Estimated by a model fitted to DFT

Task: estimate the estimated r2SCAN+rVV10 result for I4/mcm Cr5B3(112) on F-43m ScPdSb(110) (remark: this method failed a lab check: work of separation).
Answer: work of separation 3.02 J m⁻²

Task: estimate the estimated r2SCAN+rVV10 result for ScAlN₂(110) (Pmc2₁) [wurtzite (10-10)]/Ca₃GeO(121) (Imma).
Answer: work of separation 1.52 J m⁻²